Estimated by a model fitted to DFT

* Pmn21 Cu2CdGeS4(110) on P21/c Ba3P14(010): ML-r2SCAN+rVV10 work of separation 0.6 J/m2